# Surrogate-model predictions for real and hypothetical materials

P-3m1 CaMg2Sb2(10-11) on P-3m1 CaMg2Sb2(0001), fit 2; ML-r2SCAN+rVV10 with HSE06 band edges; VBO (film − the substrate) -0.09 eV
R-3 CaSnF6(01-12) on Fm-3m NaCl(100); ML-r2SCAN+rVV10 with HSE06 band edges; VBO (film − the substrate) -3.37 eV
SnS (100)/Ba2ZrS4 (001); ML-r2SCAN+rVV10 with HSE06 band edges; VBO (film − the substrate) 0.93 eV
AlF3 (01-12)/BaCu2Se2 (101); ML-r2SCAN+rVV10 with HSE06 band edges; VBO (film − the substrate) -7.04 eV